Task: estimate the ML-r2SCAN result for a (001)-oriented surface of orthorhombic praseodymium rhodium oxide (PrRhO3) (Pnma).
Answer: surface energy 1.71 J/m2

Q: What does ML-r2SCAN give for a (11-24)-oriented surface of hexagonal lanthanum niobium boride (LaNbB4) (P6/mmm)?
A: The surface energy is 1.96 J/m2.

Q: What does ML-r2SCAN give for rhombohedral Gd2Te2Se(10-11) surface (R-3m)?
A: The surface energy is 0.37 J/m2.

Task: estimate the ML-r2SCAN result for a (11-20)-oriented surface of rhombohedral iridium oxide (Ir3O8) (R-3).
Answer: surface energy 1.20 J/m2

Q: What does ML-PBEsol give for a (20-21)-oriented surface of hexagonal Rh2Ga intermetallic (P-62m)?
A: The surface energy is 1.98 J/m2.

Q: What does ML-r2SCAN give for rhombohedral Mg8TlAl7Se8S8(01-18) surface (R3m)?
A: The surface energy is 0.59 J/m2.

Task: estimate the ML-r²SCAN+rVV10 result for the (0001) surface of ZnPtTe3 (R-3m).
Answer: surface energy 0.20 J/m2

Q: What does ML-r2SCAN give for the (110) surface of MoFe2Be (Fm-3m)?
A: The surface energy is 2.60 J/m2.

Q: What does ML-r2SCAN give for the (116) surface of YbV7Si2B7 (I-4m2)?
A: The surface energy is 2.79 J/m2.

Task: estimate the ML-r2SCAN result for a (110)-oriented surface of tetragonal aluminum oxide (AlO) (P4_12_12).
Answer: surface energy 1.22 J/m2

Task: estimate the ML-r2SCAN result for monoclinic Si3As(130) surface (C2/m).
Answer: surface energy 0.97 J/m2

Task: estimate the ML-r2SCAN result for a (310)-oriented surface of monoclinic Ca2Sn intermetallic (C2/m).
Answer: surface energy 0.66 J/m2

Task: estimate the ML-r2SCAN result for a (112)-oriented surface of tetragonal MgHfGa6 intermetallic (P4/mmm).
Answer: surface energy 0.73 J/m2

Task: estimate the ML-r2SCAN result for a (01-12)-oriented surface of trigonal scandium copper oxide (Sc2Cu4O9) (P-3c1).
Answer: surface energy 1.16 J/m2

Task: estimate the ML-r2SCAN result for monoclinic Ba5Ca3Ga2NiGe10(20-1) surface (C2/m).
Answer: surface energy 0.61 J/m2

Task: estimate the ML-r2SCAN result for tetragonal SVN2(101) surface (I-42d).
Answer: surface energy 0.64 J/m2

Task: estimate the ML-r2SCAN result for trigonal Hf2Al6SeN7(01-11) surface (P3m1).
Answer: surface energy 1.62 J/m2

Task: estimate the ML-r²SCAN+rVV10 result for triclinic CsK6Te2Cl3(-111) surface (P1).
Answer: surface energy 0.26 J/m2

Task: estimate the ML-r2SCAN result for monoclinic Ag5Ni4GaTi2O12(100) surface (C2).
Answer: surface energy 0.95 J/m2

Q: What does ML-r2SCAN give for a (112)-oriented surface of orthorhombic titanium copper silicide (TiCu3Si3) (Cmcm)?
A: The surface energy is 1.24 J/m2.

Task: estimate the ML-r2SCAN result for a (0001)-oriented surface of hexagonal Ta3Cu4Fe2 intermetallic (P6_3/mcm).
Answer: surface energy 2.37 J/m2

Task: estimate the ML-r²SCAN+rVV10 result for trigonal Hg3SnO2F6(10-13) surface (P-3m1).
Answer: surface energy 0.42 J/m2

Q: What does ML-r2SCAN give for a (103)-oriented surface of tetragonal La6Ni7Sn6 intermetallic (I4)?
A: The surface energy is 1.03 J/m2.

Task: estimate the ML-r2SCAN result for a (301)-oriented surface of tetragonal Os4Ir5 intermetallic (I4/mmm).
Answer: surface energy 2.92 J/m2

Task: estimate the ML-r2SCAN result for a (10-17)-oriented surface of rhombohedral ZrNb2La4Co intermetallic (R3m).
Answer: surface energy 0.86 J/m2

Task: estimate the ML-r²SCAN+rVV10 result for a (111)-oriented surface of orthorhombic barium platinum bismuth arsenide (BaPtBiAs) (Cmcm).
Answer: surface energy 0.70 J/m2

Q: What does ML-r2SCAN give for a (010)-oriented surface of monoclinic lithium aluminum tantalum oxide (Li7AlTa2O10) (P2/c)?
A: The surface energy is 0.88 J/m2.

Task: estimate the ML-r2SCAN result for the (111) surface of CuAl3 (P4/mmm).
Answer: surface energy 0.96 J/m2

Q: What does ML-r2SCAN give for orthorhombic HoPTe(100) surface (Pnma)?
A: The surface energy is 0.75 J/m2.

Task: estimate the ML-r2SCAN result for a (105)-oriented surface of tetragonal neodymium iron germanide (NdFe2Ge2) (I4/mmm).
Answer: surface energy 1.35 J/m2

Task: estimate the ML-r2SCAN result for a (110)-oriented surface of cubic nickel aluminum oxide (Ni2AlO4) (Fd-3m).
Answer: surface energy 1.70 J/m2

Task: estimate the ML-r²SCAN+rVV10 result for trigonal TlHSe(0001) surface (P-3m1).
Answer: surface energy 0.19 J/m2